Estimates, from a fitted model

For each compound: ML-estimated thermal conductivity k [W/m·K]; ML-estimated mean atomic volume [Å^3]
NdSbSe₂O | 1.47 23
NaLaSi2O6 | 2.22 13.2
CsBiTe₂ | 0.57 40
Hf3ErTi3CoO15 | 1.86 11.4
Nd₀.₆₈Sr₀.₃₂MnO₃ | 6.2 11.6
F-43m NdRhSb | 7.3 22
KBa₄HO₄F₂ | 1.07 19.1
NiCl | 13.1 17.9